Machine-learning estimates, not calculations

ML-estimated r²SCAN+rVV10 predicts that R-3m RbHoO2(10-14) on R-3c LaAlO3(11-20) has a work of separation per unit area of 1.09 J/m².
ML-estimated r²SCAN+rVV10 gives a film of P63mc ZnO (0001)B on P63mc GaN (0001)A a work of separation per unit area of 4.34 J/m².
ML-estimated r²SCAN+rVV10 predicts that a film of I222 Ag2BaSnS4 (001) on P21/m Zn3Mo2O9 (101) has a work of separation per unit area of 0.54 J/m².
ML-estimated r²SCAN+rVV10 gives a film of Fm-3m YP (100) on Fd-3m ZnGa2O4 (100) (remark: this method failed a lab check: work of separation) a work of separation per unit area of 1.89 J/m².
ML-estimated r²SCAN+rVV10 predicts that a film of F-43m BeSe (111)A on P63mc ZnS (10-10) [4H polytype] has a work of separation per unit area of 0.72 J/m².
ML-estimated r²SCAN+rVV10 predicts that a film of Pm-3m MgAg (100) on Pnma Ir2Si (001) has a work of separation per unit area of 3.01 J/m².
ML-estimated r²SCAN+rVV10 predicts that a film of Fd-3m LiZn (100) on R32 Ni3S2 (10-11) has a work of separation per unit area of 1.63 J/m².
ML-estimated r²SCAN+rVV10 predicts that Fm-3m CaO(100) on Pca21 CoAsS(100) has a work of separation per unit area of 0.56 J/m².
ML-estimated r²SCAN+rVV10 gives a film of Fm-3m K2S (111) on P-31m SrSb2O6 (11-20) a work of separation per unit area of 0.91 J/m².
ML-estimated r²SCAN+rVV10 gives a film of P63/mmc NiSb (10-10) on Cmcm SrSn (001) a work of separation per unit area of 1.29 J/m².
ML-estimated r²SCAN+rVV10 gives a film of Pm-3m CuAu3 (111) on C2/m Pt3Si (11-1) a work of separation per unit area of 2.76 J/m².
ML-estimated r²SCAN+rVV10 predicts that a film of I4/mcm TiSb2 (110) on Pm-3m HfIr3 (111) has a work of separation per unit area of 3.51 J/m².
ML-estimated r²SCAN+rVV10 gives Li (110)/MnP-structured PdSi (111) (remark: this method has passed no lab check, and failed one on pairs that react) an interface separation energy of 2.34 J/m².
ML-estimated r²SCAN+rVV10 predicts that a film of P-3m1 Mg3Nb6O11 (0001) on P63/mmc K3Sb (10-10) has a work of separation per unit area of 1.09 J/m².
ML-estimated r²SCAN+rVV10 gives a film of P63/mmc Ti (10-11) on R-3m NaHoS2 (10-14) (remark: this method failed a lab check: work of separation) a work of separation per unit area of 1.84 J/m².
ML-estimated r²SCAN+rVV10 predicts that a film of Pm-3m LaPb3 (100) on R-3m Bi2Se3 (0001) (remark: this method failed a lab check: work of separation) has a work of separation per unit area of 0.92 J/m².